Surrogate-model predictions

With surrogate r2SCAN+rVV10, we obtain for the tetragonal VNi₃(101)/hexagonal cobalt(10-10) interface a work of separation of 5.6 J/m². With surrogate r2SCAN+rVV10, we obtain for the monoclinic molybdenum dioxide (100)/tetragonal CuBSe₂(110) interface (remark: this method failed a lab check: work of separation) a work of separation of 1 J/m². With surrogate r2SCAN+rVV10, we obtain for nickel monoaluminide (110) bonded to tin monoxide (001) (litharge structure) (remark: this method failed a lab check: a work of adhesion's change between two substrates) a work of separation of 0.9 J/m². Calculations on the tetragonal pentavanadium trisilicide (100)/tetragonal Sr₂Nb₅O₉(001) interface with surrogate r2SCAN+rVV10 yield a work of separation of 2.3 J/m². With surrogate r2SCAN+rVV10, we obtain for the tetragonal bismuth oxyfluoride (001)/cubic lanthanum nitride (100) interface a work of separation of 1.2 J/m². With surrogate r2SCAN+rVV10, we obtain for Pm-3m LaZn(110) on Fd-3m YPt2(111) a work of separation of 3 J/m². Calculations on the cubic sodium bromide (100)/cubic argon(100) interface with surrogate r2SCAN+rVV10 yield a work of separation of 0.1 J/m². With surrogate r2SCAN+rVV10, we obtain for the cubic iridium(111)/monoclinic Pd₅B₂(100) interface a work of separation of 3.9 J/m².